# Output of a DFT surrogate for real and hypothetical materials

W2Cd2CaK4O11 (space group Cmcm) was studied in ML-r2SCAN meta-GGA, where its mean polar LO phonon energy equals 45 meV.
Within ML-r2SCAN meta-GGA, Ag3Cr3Se5S (space group Ama2) is found to have an Im ε_inter at ħω = 1 eV of 4.6.
BaBi6O4(TaO4)4 (space group P-1) was studied in ML-r2SCAN meta-GGA, where its vibrational Helmholtz free energy at 200 K equals 40 meV atom⁻¹.
Within ML-HSE06 hybrid DFT, the S_i defect in ZrLa3K3S8 (space group R-3m) (remark: further charges may be stable) is found to have a (0/+1) charge transition level below the CBM of 2.4 eV.